ML estimates for materials that may not exist (not first-principles results).

compound, symmetry, system, functional, remark, result
In, I4/mmm, dilute As solute, ML-r2SCAN meta-GGA, -, E_sol relative to the pure solute element 0.44 eV
"a-SiO2/(Ac,Ca)Ox/a-HfO2 (Ac:Ca = 75:25 in the interlayer)", -, -, ML-r2SCAN meta-GGA, a learned potential made the glass; this method failed a lab check; the HfO2 is largely crystalline, ΔVt -0.688 V